Zn4GeTe5 (P3m1) was studied in ML-r²SCAN and r²SCAN+rVV10, where its ε(0) equals 18.3.
Within ML-r2SCAN meta-GGA, Cu4O2NF (P3) is found to have a shear elastic modulus of 19.1 GPa.
Within ML-r²SCAN with HSE06 band edges, O incorporated on the F sublattice in cotunnite SrF<sub>2</sub> (remark: further charges may be stable) is found to have an ε(0/+1) − E<sub>v</sub> of 1.86 eV.
The (11-21) surface plane of CoIr<sub>2</sub>Be (P-6m2) was studied in ML-r2SCAN meta-GGA, where its WF equals 5.02 eV.
Cu<sub>2</sub>AlTeO<sub>2</sub> (Cmc2<sub>1</sub>) was studied in ML-r2SCAN meta-GGA, where its E<sub>f</sub> equals -1.31 eV/atom.
lithium bromide (100)/magnesium fluoride (100) was studied in ML-r²SCAN+rVV10 with HSE06 band edges, where its valence band offset (LiBr relative to MgF<sub>2</sub>) equals 4.34 eV.
Within an ML model of a learned potential, amorphous Mg58Al35Ti7 oxide is found to have a mass density of 3.01 g/cm^3.
amorphous aluminum-tellurium-selenium-sulfur (31 at.% Al, 23 at.% Te, 8 at.% Se and 38 at.% S) was studied in ML-r²SCAN+rVV10 (remark: a learned potential made the glass), where its Young's modulus (Y) equals 31.9 GPa.
Within ML-r2SCAN meta-GGA, EuZn<sub>2</sub>Ga<sub>2</sub>Ag<sub>8</sub>Sn (Pmm2) is found to have a compression modulus of 83 GPa.
Th and Eu on each other's sites in EuThSe2 (R-3m) (charge: 0) was studied in ML-r²SCAN+rVV10, where its defect formation energy E<sub>form</sub> of a closely spaced antisite pair equals 1.01 eV.
Within ML-r2SCAN meta-GGA, SrMg<sub>3</sub>In (Pnma) is found to have a predicted band gap of 0.00 eV.
Hf<sub>2</sub>SnC (P6<sub>3</sub>/mmc) was studied in ML-PBEsol + SOC, where its ρ(300 K) equals 15.0 micro-ohm cm.
Within ML-r²SCAN+rVV10, Fm-3m CaO(100) on Fm-3m Li2Te(110), fit 3 (remark: this method failed a lab check) is found to have an interfacial work of separation of 0.49 J/m2.
MgBeSi<sub>2</sub>As<sub>4</sub> (I-4) was studied in ML-r2SCAN meta-GGA, where its ε<sub>∞</sub> (r2SCAN) equals 9.5.
Within ML-r2SCAN meta-GGA, largely disordered MgTa on amorphous Al2O3 with 7 O/nm² between them (remark: a learned potential made the glass) is found to have an unrelaxed work of separation of 2.53 J/m2.
V<sub>5</sub>ZnGaFe<sub>2</sub>O<sub>18</sub> (Cm) was studied in ML-r²SCAN+U, where its hole effective mass equals 7.9 m_e.
Within ML-r²SCAN+rVV10, P63/mmc WS2(0001) on Pnma Sb2Se3(100) (remark: this method failed a lab check) is found to have an interfacial work of separation of 0.23 J/m2.
amorphous zinc-antimony-selenium (31 at.% Zn, 40 at.% Sb and 29 at.% Se) was studied in ML-r²SCAN+rVV10 (remark: a learned potential made the glass), where its mass density equals 5.56 g/cm^3.
Within ML-r²SCAN and r²SCAN+rVV10, ThFeH<sub>6</sub> (P-31c) is found to have an ε(0) of 18.8.
In on Te's site in CaAl2Te2PbS3 (P-6m2) was studied in ML-r²SCAN with HSE06 band edges (remark: further charges may be stable), where its acceptor ionization energy (-1/0) equals 1.06 eV.
Within ML-HSE06 hybrid DFT, BaSr<sub>7</sub>Ta<sub>32</sub>O<sub>88</sub> (P312) is found to have an electronic part of the relative permittivity (ε<sub>el</sub>) of 3.81.
Within ML-r2SCAN meta-GGA, Ag and Y on each other's sites in YAg2Li (Pmmm) (charge: 0) is found to have a defect formation energy E<sub>form</sub> of a closely spaced antisite pair of 1.39 eV.
the interface between nickel monoaluminide (110) and scandium disilicate (111) (thortveitite structure) was studied in ML-r²SCAN+rVV10 (remark: this method failed a lab check), where its interfacial work of separation equals 0.82 J/m2.
Co<sub>2</sub>Mg<sub>3</sub>O<sub>8</sub> (R-3m) was studied in ML-r²SCAN+U+rVV10, where its compression modulus equals 121 GPa.